Within ML-DFT (r2SCAN), Mo47N30Zr23 glass (remark: a learned potential made the glass; the modulus is about 15% above a fully relaxed glass's) is found to have a Young's modulus of 189 GPa.